Output of a DFT surrogate for known or invented materials.

Os(0001) coating on α-cristobalite-type SiO₂(101); ML-r2SCAN+rVV10; interfacial distance: 2.4 Å
Pb(111) on GeO2(110) (rutile structure); ML-r2SCAN+rVV10; interfacial distance: 2.3 Å
La(111) coating on ZnWO₄(010); ML-r2SCAN+rVV10; interfacial distance: 1.5 Å
Sb(0001) coating on B-terminated ZrB₂(0001); ML-r2SCAN+rVV10; interfacial distance: 2.1 Å
Zn(0001) coating on LaPO₄(010); ML-r2SCAN+rVV10; interfacial distance: 2.3 Å
Pb(111) coating on ZnAl₂O₄(001); ML-r2SCAN+rVV10; interfacial distance: 3.0 Å
Ir(111) coating on AlN(101̄0); ML-r2SCAN+rVV10; interfacial distance: 2.2 Å
Rh(111) on Pd2Si(0001) (Fe2P structure); ML-r2SCAN+rVV10; interfacial distance: 1.9 Å
Ir(001) coating on Si-terminated CoSi(111); ML-r2SCAN+rVV10; interfacial distance: 1.3 Å
CoAl(110) on ZrC(001) (rock salt structure); ML-r2SCAN+rVV10; interfacial distance: 1.9 Å
Cr(110) on YB6(111) (calcium hexaboride structure); ML-r2SCAN+rVV10; interfacial distance: 1.6 Å
Cu(001) coating on Na₂O(111); ML-r2SCAN+rVV10; interfacial distance: 2.8 Å
Mg(0001) on InTaO4(−111) (wolframite structure); ML-r2SCAN+rVV10; interfacial distance: 1.2 Å
CuZn(110) coating on CuAlO₂(011̄2); ML-r2SCAN+rVV10; interfacial distance: 2.2 Å
Ni(111) coating on PtSi(210); ML-r2SCAN+rVV10; interfacial distance: 1.6 Å
Ag(001) coating on B-terminated NbB₂(0001); ML-r2SCAN+rVV10; interfacial distance: 2.1 Å
Ni(001) coating on B-terminated VB₂(0001); ML-r2SCAN+rVV10; interfacial distance: 1.7 Å
Cd(0001) coating on NaTaO₃(001); ML-r2SCAN+rVV10; interfacial distance: 2.6 Å
Ni(001) coating on CaWO₄(112); ML-r2SCAN+rVV10; interfacial distance: 1.3 Å
Co(0001) coating on CoSi(001); ML-r2SCAN+rVV10; interfacial distance: 1.9 Å
Os(0001) coating on NbO(110); ML-r2SCAN+rVV10; interfacial distance: 2.0 Å
CoAl(110) coating on MoB(110); ML-r2SCAN+rVV10; interfacial distance: 1.6 Å
Al(111) coating on LaScO₃(010); ML-r2SCAN+rVV10; interfacial distance: 1.9 Å
Zn(0001) coating on BaWO₄(101); ML-r2SCAN+rVV10; interfacial distance: 2.6 Å
Zn(0001) coating on Ti-terminated PbTiO₃(100); ML-r2SCAN+rVV10; interfacial distance: 2.5 Å
Hf(0001) coating on Si-terminated V₃Si(111); ML-r2SCAN+rVV10; interfacial distance: 1.7 Å
Sr(111) coating on BeAl₂O₄(100); ML-r2SCAN+rVV10; interfacial distance: 1.8 Å
Pd(111) on B-ended ScB2(0001) (aluminium diboride structure); ML-r2SCAN+rVV10; interfacial distance: 1.9 Å
Ni(111) coating on RuO₂(110); ML-r2SCAN+rVV10; interfacial distance: 1.3 Å
CuPd(110) coating on HfSi(111); ML-r2SCAN+rVV10; interfacial distance: 1.3 Å
Mg(0001) coating on SnO₂(110); ML-r2SCAN+rVV10; interfacial distance: 1.2 Å
Pd(111) coating on C54-type TiSi₂(010); ML-r2SCAN+rVV10; interfacial distance: 1.5 Å